Approximate values: calculated results with some random noise added.

For Cl migration by the interstitial mechanism in CaF2 (Fm-3m, fluorite-type, charge +1), the migration barrier in all three dimensions at the approximate r2SCAN level of theory is about 0.61 eV.
Here the migration barrier height along [0 1 0] for C migration by the vacancy mechanism in HfSiO4 (I41/amd, zircon-type, on O's site, paired with a vacancy of O, charge -2) (remark: At the highest saddle the closed shell isn't the lowest electronic state) is given by approximate HSE06 as 4.2 eV.
Turning to V$_{\mathrm{N}}$-mediated O$_{\mathrm{N}}$ diffusion in zinc-blende BN (2+ charge state) (remark: The guest and the vacancy have formal charges of one sign, so they may repel, and be kept together only by the definition), the approximate HSE06 migration barrier in all three dimensions amounts to about 6.78 eV.
We consider interstitial N (N$_{\mathrm{i}}$) diffusion in ordered ferroelectric Hf$_{0.5}$Zr$_{0.5}$O$_2$ (3- charge state), for which the approximate r2SCAN migration barrier height along [1 0 0] is 1.72 eV.
